# Neural-network predictions for real and hypothetical materials (not calculations)

Q: What does ML-DFT (r2SCAN) give for Mg2Nb2Fe3O11 (Ibca) (at 300 K)?
A: The isotopically pure lattice thermal conductivity is 5.2 W/(m K).